Estimates from a network trained on simulations for possibly hypothetical materials (not calculations)

Compound & Symmetry & Case & Theory & Surface energy [J/m²] \\
\hline
Pd₈Np (105) surface & #139 & - & ML-PBEsol & 1.69 \\
ScRhSi2 & Cmcm & (021) surface & ML-r2SCAN & 1.49 \\
RhRbTe₂ (101̄1) surface & #194 & - & ML-r2SCAN+rVV10 & 0.57 \\
InRh₅Mg₂Si₂ (100) surface & #127 & - & ML-r2SCAN & 1.74 \\
CaBiO(VO4) & P-1 & (010) surface & ML-r2SCAN & 0.50 \\
Sr₆P₃O (100) surface & #36 & - & ML-r2SCAN+rVV10 & 0.55 \\
FeLu (110) surface & #221 & - & ML-r2SCAN & 1.20 \\
InSn₂Sb₅ (111) surface & #8 & - & ML-r2SCAN+rVV10 & 0.51 \\
AgLa₃O₅ (001) surface & #61 & - & ML-r2SCAN+U & 0.86 \\
Mo₃W₄Nb (102) surface & #47 & - & ML-r2SCAN & 3.50 \\
RbSbTeO₆ (121) surface & #74 & - & ML-r2SCAN & 1.21 \\
TiBa₂SiN₄ (010) surface & #29 & - & ML-r2SCAN & 0.73 \\
Al2SnO & R-3m & (01-12) surface & ML-r2SCAN & 0.39 \\
CaMg7Zn5 & Imm2 & (100) surface & ML-r2SCAN & 0.87 \\
RhAgCrAl₂Ta₄ (111) surface & #25 & - & ML-r2SCAN & 2.34 \\
CsCuHfS3 & Pnma & (013) surface & ML-r2SCAN+rVV10 & 0.52 \\